Values estimated by a neural network for possibly hypothetical materials (not simulated directly).

Zr₁₂Zn₉CoIr₂ in Cmc2₁; ML-DFT-r2SCAN; lowest plasmon 15.6 eV
Al₂GaPPt₂ in P-1; ML-DFT-r2SCAN; lowest plasmon 18.3 eV
Ga₂Fe₂Mn in Immm; ML-DFT-r2SCAN; lowest plasmon 16.7 eV
TaRh₆Sn in P4/mmm; ML-DFT-r2SCAN; lowest plasmon 18.1 eV
Ba₂Sr₃In₅Sn in P-6m2; ML-DFT-r2SCAN; lowest plasmon 10.2 eV
Y3PdCu2 in P-3m1; ML-DFT-r2SCAN; lowest plasmon 11.9 eV
Sr₂Au₈Sb in P4₃22; ML-DFT-r2SCAN; lowest plasmon 10.0 eV
Zr₂Pd₆Pt in C2/m; ML-DFT-r2SCAN; lowest plasmon 10.0 eV
MnIn₃F in Cmmm; ML-r2SCAN+rVV10; lowest plasmon 11.1 eV
Na₃Cu₂₂Si₄S₁₁ in Pmn2₁; ML-DFT-r2SCAN; lowest plasmon 17.2 eV
Ba₂HfScFeNi in P4/mmm; ML-DFT-r2SCAN; lowest plasmon 9.6 eV
Cu₄CN₃ in Pm-3m; ML-DFT-r2SCAN; lowest plasmon 6.2 eV
CaZnSn₇P₂ in Pmmm; ML-DFT-r2SCAN; lowest plasmon 14.0 eV
YIn in Pm-3m; ML-DFT-r2SCAN; lowest plasmon 12.3 eV
Y₂Cd₄B₃Pd in Cm; ML-DFT-r2SCAN; lowest plasmon 12.2 eV
SrMgGaAl2 in Imm2; ML-DFT-r2SCAN; lowest plasmon 12.4 eV
Y₁₁Zr₉P₃N₁₃F₃ in R3m; ML-DFT-r2SCAN; lowest plasmon 13.5 eV
Sr₂₄LiMg₃Al₈ in C2/c; ML-DFT-r2SCAN; lowest plasmon 9.0 eV
Cu₂ZnIn₂ in P4/mbm; ML-DFT-r2SCAN; lowest plasmon 12.1 eV
La₂RuPdIn in P2₁/m; ML-DFT-r2SCAN; lowest plasmon 11.6 eV
Te₂Zr₅ in Immm; ML-DFT-r2SCAN; lowest plasmon 17.9 eV
Y₄AgHf₃ in R-3m; ML-DFT-r2SCAN; lowest plasmon 13.0 eV
ScMo₅ in C2/m; ML-DFT-r2SCAN; lowest plasmon 11.1 eV
Ni₂TiIn in P4/mmm; ML-DFT-r2SCAN; lowest plasmon 13.6 eV